scheelite-type SrZnF4 by ML-r2SCAN shifted to the HSE06 gap -> Δn at 589 nm 0.0056
C3H3F3N4 (P21/c) by ML-r2SCAN+rVV10 shifted to the HSE06 gap -> Δn at 589 nm 0.32
Mn2Si2S7 (Cmcm) by ML-r2SCAN+U shifted to the HSE06 gap -> Δn at 589 nm 0.74
C35H27V3O2 (C2) by ML-r2SCAN+rVV10 shifted to the HSE06 gap -> Δn at 589 nm 0.211
NaAgMnTe2 (P3m1) by ML-r2SCAN+rVV10 shifted to the HSE06 gap -> Δn at 589 nm 0.146
Rb2GeF4 (P21/m) by ML-r2SCAN shifted to the HSE06 gap -> Δn at 589 nm 0.048
SrCrSeO6 (C2) by ML-r2SCAN shifted to the HSE06 gap -> Δn at 589 nm 0.26
CsTlCo2Cl8 (P-1) by ML-r2SCAN+U+rVV10 shifted to the HSE06 gap -> Δn at 589 nm 0.30
Li2CoF4 (Pbam) by ML-r2SCAN+U shifted to the HSE06 gap -> Δn at 589 nm 0.0188
Sr2CaU3O12 (P-1) by ML-r2SCAN shifted to the HSE06 gap -> Δn at 589 nm 0.056
LaCuIO6 (P21) by ML-r2SCAN shifted to the HSE06 gap -> Δn at 589 nm 0.094
CsScS2 (R-3m) by ML-r2SCAN+rVV10 shifted to the HSE06 gap -> Δn at 589 nm 0.118